compound; space group; case; theory; result
Ca2Mg7Ga; P6_222; -; ML-r2SCAN meta-GGA; plasma frequency 4.05 eV
CePtCl6(001) surface; C2/m; -; ML-r2SCAN+rVV10; ionisation energy 7.12 eV
Be3Al2Ge3As8(111) surface; I-43m; from the bulk band edges; ML-r2SCAN meta-GGA; ionisation energy 5.12 eV
P-1 Fe3Al2Si3(001) on P63/mmc InSe(0001); -; -; ML-r2SCAN+rVV10 with HSE06 band edges; valence band offset of Fe3Al2Si3 with respect to InSe 0.77 eV